Machine-learning estimates, not calculations

RbYS₂(0001)/arsenic telluride (001) interface / estimated r²SCAN+rVV10 / work of separation per unit area 0.32 J/m2
tantalum hemicarbide (0001)/SrMg(111) interface / estimated r²SCAN+rVV10 / work of separation per unit area 2.66 J/m2
molybdenum phosphide (101̄1)/iron monosilicide (110) interface / estimated r²SCAN+rVV10 (remark: this method failed a lab check: work of separation) / work of separation per unit area 3.55 J/m2
palladium silicide (0001)/cobalt disilicide (111) interface / estimated r²SCAN+rVV10 / work of separation per unit area 2.96 J/m2
copper(111) on a pentamolybdenum trisilicide (101) (W5Si3 structure) substrate / estimated r²SCAN+rVV10 (remark: this method has passed no lab check, and failed one on pairs that react) / interface separation energy 3.43 J/m2
CuAu(101) on an O-terminated PtCoO₂(0001) (delafossite structure) substrate / estimated r²SCAN+rVV10 (remark: this method has passed no lab check, and failed one on pairs that react) / interface separation energy 2.64 J/m2
VTc(110)/Mo₅Ge₃(110) interface / estimated r²SCAN+rVV10 / work of separation per unit area 4.86 J/m2
Bi₄Se₃(0001)/niobium-germanium(100) interface / estimated r²SCAN+rVV10 / work of separation per unit area 2.37 J/m2